Within ML-r2SCAN+rVV10 with HSE06 band edges, an Au substitutional on S in monoclinic P2S7 (space group P21/c) (in the growth regime where the defect forms most readily) (remark: further charges may be stable) is found to have an energy of defect formation with the Fermi level at the gap centre of 1.50 eV.
Within ML-r2SCAN+rVV10 with HSE06 band edges, a H interstitial defect in tetragonal ordered Mg0.75Cd0.25Te (space group P-4m2) (in the growth regime where the defect forms most readily) (remark: further charges may be stable) is found to have an energy of defect formation with the Fermi level at the gap centre of 1.96 eV.
Within ML-r2SCAN with HSE06 band edges, Ir vacancy in CaIrO4 (space group P2/c) (in the growth that favours it most) (remark: further charges may be stable) is found to have an energy of defect formation with the Fermi level at the gap centre of 4.88 eV.
Within an ML model of the study of a defect (r2SCAN, against HSE06's band edges, with one trapped carrier's self-interaction removed), Li on Cd's site in Cd2SnSiP4 (space group I-4) (remark: further charges may be stable) is found to have a ΔH_f of the defect at E_F = E_VBM + E_g/2 in its most favorable growth limit of 0.29 eV.
A Li interstitial defect in trigonal Y2O2S (space group P-3m1) (in the growth regime where the defect forms most readily) was studied in ML-r2SCAN with HSE06 band edges (remark: further charges may be stable), where its energy of defect formation with the Fermi level at the gap centre equals -0.21 eV.
Within an ML model of the study of a defect (r2SCAN, against HSE06's band edges), a Ti substitutional on Si in orthorhombic BaSiO3 (space group P212121) (remark: further charges may be stable) is found to have a ΔH_f of the defect at E_F = E_VBM + E_g/2 in its most favorable growth limit of 0.92 eV.
Al on Si's site in Si3N4 (space group P31c) (in the growth that favours it most) was studied in ML-r2SCAN with HSE06 band edges (remark: further charges may be stable), where its energy of defect formation with the Fermi level at the gap centre equals -0.07 eV.
Te on P's site in P (space group Cmce) (in the growth that favours it most) was studied in ML-r2SCAN+rVV10 with HSE06 band edges (remark: further charges may be stable), where its energy of defect formation with the Fermi level at the gap centre equals 1.42 eV.
Within ML-r2SCAN with HSE06 band edges, Mg on Al's site in Al7BN8 (space group Cm) (in the growth that favours it most) (remark: further charges may be stable) is found to have an energy of defect formation with the Fermi level at the gap centre of 0.51 eV.
Within ML-r2SCAN+rVV10 with HSE06 band edges, a Sn substitutional on Sr in orthorhombic SrTe3S6 (space group Cmc21) (in the growth regime where the defect forms most readily) (remark: further charges may be stable) is found to have an energy of defect formation with the Fermi level at the gap centre of 0.42 eV.
A vacancy on the Sc sublattice in triclinic IrScS3 (space group P-1) (in the growth regime where the defect forms most readily) was studied in ML-r2SCAN+rVV10 with HSE06 band edges (remark: further charges may be stable), where its energy of defect formation with the Fermi level at the gap centre equals 1.20 eV.
Within ML-r2SCAN with HSE06 band edges, interstitial Ni in BaCd2NiO4 (space group P-3m1) (in the growth that favours it most) (remark: further charges may be stable) is found to have an energy of defect formation with the Fermi level at the gap centre of 0.69 eV.
A Cs interstitial defect in orthorhombic ordered CdSe0.25S0.75 (space group Pmn21) was studied in an ML model of the study of a defect (r2SCAN, against HSE06's band edges) (remark: further charges may be stable), where its ΔH_f of the defect at E_F = E_VBM + E_g/2 in its most favorable growth limit equals 1.46 eV.
A P substitutional on Si in cuspidine (Ca4Si2O7F2) (in the growth regime where the defect forms most readily) was studied in ML-r2SCAN with HSE06 band edges (remark: further charges may be stable), where its energy of defect formation with the Fermi level at the gap centre equals -0.19 eV.
Within ML-r2SCAN with HSE06 band edges, a P substitutional on Si in orthorhombic FeSi2 (in the growth regime where the defect forms most readily) (remark: further charges may be stable) is found to have an energy of defect formation with the Fermi level at the gap centre of 0.60 eV.
Within ML-r2SCAN with HSE06 band edges, a vacancy on the S sublattice in rhombohedral Ga4HgAs4S (space group R3m) (in the growth regime where the defect forms most readily) (remark: further charges may be stable) is found to have an energy of defect formation with the Fermi level at the gap centre of 0.80 eV.
Within ML-r2SCAN with HSE06 band edges, Ba on Rb's site in RbOH·H2O (space group Cmc21) (in the growth that favours it most) (remark: further charges may be stable) is found to have an energy of defect formation with the Fermi level at the gap centre of 0.41 eV.
Within ML-r2SCAN with HSE06 band edges, a Ce substitutional on Te in orthorhombic TeO3 (space group Fddd) (in the growth regime where the defect forms most readily) (remark: further charges may be stable) is found to have an energy of defect formation with the Fermi level at the gap centre of 3.93 eV.
Within ML-r2SCAN+rVV10 with HSE06 band edges, a F interstitial defect in beta-ThCl4 (in the growth regime where the defect forms most readily) (remark: further charges may be stable) is found to have an energy of defect formation with the Fermi level at the gap centre of 0.78 eV.
A S substitutional on Te in orthorhombic ordered Mg0.25Cd0.75Te (space group Amm2) (in the growth regime where the defect forms most readily) was studied in ML-r2SCAN+rVV10 with HSE06 band edges (remark: further charges may be stable), where its energy of defect formation with the Fermi level at the gap centre equals 0.31 eV.
Within an ML model of the study of a defect (r2SCAN, against HSE06's band edges), a H interstitial defect in tetragonal GaAs (space group P42/mnm) (remark: further charges may be stable) is found to have a ΔH_f of the defect at E_F = E_VBM + E_g/2 in its most favorable growth limit of 1.93 eV.
Within ML-r2SCAN with HSE06 band edges, a vacancy on the N sublattice in orthorhombic AlCoN2 (space group Pmc21) (in the growth regime where the defect forms most readily) (remark: further charges may be stable) is found to have an energy of defect formation with the Fermi level at the gap centre of 1.83 eV.
The O self-interstitial in triclinic MoO3 (space group P-1) (in the growth regime where the defect forms most readily) was studied in ML-r2SCAN with HSE06 band edges (remark: further charges may be stable), where its energy of defect formation with the Fermi level at the gap centre equals 2.41 eV.
Within ML-r2SCAN with HSE06 band edges, the Ba self-interstitial in trigonal Nb2BaO6 (space group P-31m) (in the growth regime where the defect forms most readily) (remark: further charges may be stable) is found to have an energy of defect formation with the Fermi level at the gap centre of 0.03 eV.
A Rh substitutional on Mg in monoclinic Ga2Mg3N4 (space group C2/c) (in the growth regime where the defect forms most readily) was studied in ML-r2SCAN with HSE06 band edges (remark: further charges may be stable), where its energy of defect formation with the Fermi level at the gap centre equals 2.84 eV.
Within ML-r2SCAN with HSE06 band edges, a vacancy on the Zr sublattice in monoclinic SnZrSi2O7 (space group C2) (in the growth regime where the defect forms most readily) (remark: further charges may be stable) is found to have an energy of defect formation with the Fermi level at the gap centre of 0.67 eV.
Within ML-r2SCAN with HSE06 band edges, a Mg substitutional on Al in tetragonal AlGaCu2Se4 (space group I-42m) (in the growth regime where the defect forms most readily) (remark: further charges may be stable) is found to have an energy of defect formation with the Fermi level at the gap centre of 0.10 eV.
Within an ML model of the study of a defect (r2SCAN+rVV10, against HSE06's band edges), a Cu interstitial defect in cubic ordered Hg0.75Cd0.25Te (space group P-43m) (remark: further charges may be stable) is found to have a ΔH_f of the defect at E_F = E_VBM + E_g/2 in its most favorable growth limit of 0.40 eV.
The Se self-interstitial in tetragonal Ga2SSe2 (space group I41md) (in the growth regime where the defect forms most readily) was studied in ML-r2SCAN+rVV10 with HSE06 band edges (remark: further charges may be stable), where its energy of defect formation with the Fermi level at the gap centre equals 0.79 eV.
Sc on Ge's site in K2MgGeTe4 (space group I-42m) (in the growth that favours it most) was studied in ML-r2SCAN+rVV10 with HSE06 band edges (remark: further charges may be stable), where its energy of defect formation with the Fermi level at the gap centre equals 0.94 eV.
Sr on Zn's site in Sr2ZnO3 (space group C2/c) (in the growth that favours it most) was studied in ML-r2SCAN with HSE06 band edges (remark: further charges may be stable), where its energy of defect formation with the Fermi level at the gap centre equals 1.94 eV.
Within ML-r2SCAN with HSE06 band edges, antisite Sc on the Si sublattice in orthorhombic Sc4SiO8 (space group I222) (in the growth regime where the defect forms most readily) (remark: further charges may be stable) is found to have an energy of defect formation with the Fermi level at the gap centre of 0.80 eV.